Neural-network predictions for materials that may not exist (not first-principles results)

Compound; Symmetry; System; Functional; Result
AlV6Ga2Ir; P2/m, #10; (10-1) surface plane; ML-r2SCAN; surface formation energy 2.3 J m-2
TiNbV2O9Br; P4/n, #85; (100) surface plane; ML-r2SCAN+U+rVV10; IP 7.9 eV